Calculated results with some random noise added

approximate HSE06 run on monoclinic HfO2 [P21/c], C_O substitutional defect immediately neighbouring a single In atom replacing Hf finished: E(0/-3) − E_VBM = 2.72 eV
approximate HSE06 run on silicon, P_Si-P_Si pair finished: +2/+1 level relative to the VBM = 0.28 eV
approximate HSE06 run on monoclinic ZrO2 [P21/c], C on O's site next to Ge on Zr's site finished: ε(+4/+2) referenced to the valence band edge = 2.74 eV
approximate HSE06 run on alpha-quartz SiO2 [P3221], Ge_Si-Sn_Si complex (remark: the host may rearrange around Ge_Si–Sn_Si(-2); a lower state of Ge_Si–Sn_Si(-2) may be missing) finished: -1/-2 thermodynamic level (from VBM) = 6.63 eV
approximate HSE06 run on α-Al2O3, C_Al-Mg_Al pair finished: E(0/-1) − E_VBM = 5.45 eV
approximate HSE06 run on beta-Ga2O3 [C2/m], Zn at a Ga site beside Fe replacing a Ga atom finished: thermodynamic charge transition level (0/-1) from the valence band = 1.55 eV
approximate HSE06 run on HfZrO4 [Pc], nearest-neighbor pair of a Ta_Hf substitution and Ga in place of one Hf atom, an ordered alloy finished: ε(+1/0) referenced to the valence band edge = 0.9 eV
approximate HSE06 run on alpha-quartz GeO2 [P3121], Hf atom occupying a Ge site next to a V_Ge vacancy (remark: Hf_Ge–v_Ge(-2) can rearrange into a lower defect) finished: -1/-2 level relative to the VBM = 4.41 eV
approximate HSE06 run on wurtzite AlN [P63mc], complex of Ca on the Al sublattice and Be occupying one Al site at nearest-neighbour separation finished: energy of the 0/-1 transition above the valence band top = 1.36 eV
approximate HSE06 run on zinc-blende GaAs [F-43m], Ga_As-Zn_Ga complex finished: ε(0/-1) referenced to the valence band edge = 0.12 eV